| Crystal | Symmetry | Case | Theory | Result |
|---|---|---|---|---|
| monoclinic Tl3UF7 | Cm, no. 8 | T/K = 300 | ML-r2SCAN+U | isotopically pure κph 0.62 W/(m·K) |
| triclinic Pb7Bi4Te11Se2 | P-1, no. 2 | - | ML-r2SCAN | mean κ_lat at room temperature with no phonon–isotope scattering (r2SCAN phonon BTE) 0.58 W/(m·K) |
| hexagonal Ba2Zr2Si3Sn3O18 | P-6c2, no. 188 | - | ML-r2SCAN | mean κ_lat at room temperature with no phonon–isotope scattering (r2SCAN phonon BTE) 3.7 W/(m·K) |
| rhombohedral LaIn7Se20 | R3m, no. 160 | - | ML-r2SCAN | mean κ_lat at room temperature with no phonon–isotope scattering (r2SCAN phonon BTE) 0.68 W/(m·K) |
| Hf2Ti3GeO12 | Cmm2 | at 300 K | ML-r2SCAN | isotopically pure κph 3.4 W/(m·K) |
| triclinic Sn4AsS8Cl2 | P-1, no. 2 | temperature: 300 | ML-r2SCAN+rVV10 | mean κ_lat at room temperature with no phonon–isotope scattering (r2SCAN phonon BTE) 0.68 W/(m·K) |
| KLiMgS2 | I-4m2 | at 300 K | ML-r2SCAN | isotopically pure κph 2.70 W/(m·K) |
| trigonal GeSi2Se6 | P3m1, no. 156 | T/K = 300 | ML-r2SCAN | isotopically pure κph 4.8 W/(m·K) |